compound; symmetry; functional; result
Sc2GeO5; P2_1, monoclinic; ML-r2SCAN; second-order elastic constant C66 71.0 GPa
Rb2LiV2Cl8; C2/m, monoclinic; ML-r²SCAN+U+rVV10; vib. free energy (100 K) 24.5 meV per atom
FeGaSr; Pmmm, orthorhombic; ML-r2SCAN; maximum local spin magnetic moment μ_spin within a sphere 2.62 μ_B
Co2Sc3Si; Fd-3m; ML-r2SCAN; inverse volume compressibility 107 GPa
TmP5O14; C2/c; ML-PBEsol; V/N 12.6 Å^3/atom
LaYHfSc2In10; P6/mmm, hexagonal; ML-r2SCAN; unscreened Drude plasma energy 4.11 eV
BaAl2S4; Cccm, orthorhombic; ML-r²SCAN and HSE06; electronic polarizability 21.3 Å³ per formula unit
Ca10Si9Ge6Sb5Pt20; Cmmm, orthorhombic; ML-r2SCAN; visible light transmittance of a 10 nm film 30.9 %
LaScSe2; R-3m; ML-r2SCAN; interband ε2 at 5 eV 7.60
Hf4TiSn3O16; P2, monoclinic; ML-r²SCAN+rVV10; minimum lattice thermal conductivity κ_min 1.36 W/m·K
C7H4Cl4FAlO; P2_1/m, monoclinic; ML-HSE06; predicted direct gap Eg^dir 4.15 eV
Sc2TiGe9; P4/mmm, tetragonal; ML-r2SCAN; root-mean-square Fermi velocity 7.75 ×10⁵ m/s
PdSe2(001) surface; Cmce, orthorhombic; ML-r²SCAN+rVV10; direction-averaged surface stress (tensile positive) 0.51 N/m
Y3ZrOS; P2_1/m, monoclinic; ML-r2SCAN; visible light transmittance of a 10 nm film 37.4 %
P63/mmc CuS(0001) on Cmc21 SrBi2Ta2O9(100); -; ML-r²SCAN+rVV10; closest atomic contact across the interface 2.01 Å
Ga2Co24Ge3Sb; Pm, monoclinic; ML-r2SCAN; reflectance at 633 nm 62.7 %